crystal & functional & remark & result \\
\hline
indium(101)–ML titanium trisulfide interface & ML-r2SCAN+rVV10 with HSE06 band edges & this method failed a lab check & φ_Bn 0.18 eV \\
glassy Ta₀.₆Ba₀.₁₉Al₀.₁₇Si₀.₀₄O₂.₀₂ & ML-r2SCAN with HSE06's shift & a learned potential made the glass; this method failed a lab check & estimated Tauc bandgap E_g 4.91 eV \\